Estimates, from a fitted model

Columns: ML-estimated static dielectric constant; ML-estimated Debye temperature [K]; ML-estimated polycrystalline bulk modulus [GPa]; ML-estimated total thermal conductivity [W/(m K)]
Na2HoMoNO8 is 8.5, 320, 46.0, 1.27
Sr0.1Ba1.9HoNbCe0.018O6.04 [Fm-3m, no. 225] is 40.6, 440, 145, 2.73
Cu1 O3 Ti1 is 19.1, 450, 90, 4.08
Co4Si3GeO12 is 8.0, 580, 137, 3.12
Nb1 O6 Sm1 Ti1 is 33.5, 480, 145, 2.05
B2 O9 Pr3 Rh1 is 13.9, 430, 141, 2.12
Ce0.9Ba1.1NiO4 [I4/mmm, no. 139] is 19.4, 360, 110, 2.63
KCeSe2O6 is 8.8, 280, 37.7, 1.57
Ca0.5Ba1.5YbNbCe0.018O6.04 is 34.6, 410, 133, 2.54
Ba0.3Sr0.7TiO3 is 589, 480, 151, 4.34
Br2 O3 [Fdd2, no. 43] is 6.0, 190, 17.0, 1.99
Ca1 Ge1 O5 Sn1 [C2/c, no. 15] is 14.7, 460, 114, 4.48
Li1 O12 Re2 V3 is 22.3, 450, 126, 2.52
Ge2 Ni1 O7 Sr2 is 9.1, 400, 94, 2.51
Ge1 O6 Tl2 W1 is 22.7, 220, 41.3, 1.40
Ti0.25Zr0.25Hf0.25Sn0.2425Ge0.0075O2 is 26.9, 490, 180, 2.80
Br1 Hg2 N1 is 13.9, 130, 40.9, 1.05
As1 Cd1 O3 Rb1 is 9.5, 240, 44.2, 1.16
F10 In3 Na1 is 8.5, 310, 53, 2.00
Fe0.85Zn0.15H2SO5 is 6.6, 410, 45.7, 2.12
Mg1 O6 Sr2 Te1 is 13.9, 510, 140, 3.50
Li2Eu0.29Bi1.16Ta3O10 is 58, 400, 126, 1.62
Li6 Mo1 O6 [Pnma, no. 62] is 11.8, 600, 69, 3.03
O2 P1 Sr1 Ta1 is 41.7, 370, 123, 3.54
Ge1 Mn1 O6 Sr2 is 21.0, 500, 156, 3.07
P4 Zn1 is 14.0, 400, 71, 4.83
HgTi2S5 is 32.1, 260, 56, 1.05
Er0.98Ca0.02MnO3 is 17.3, 450, 176, 3.04
Al2 Cd2 O5 is 10.5, 440, 159, 5.5
Ag1 Cl7 Hg3 is 11.1, 120, 22.1, 0.418
Ge0.92Sn0.08S2 is 8.2, 240, 21.0, 2.99
Rb4 S4 Si1 is 7.2, 170, 18.7, 0.65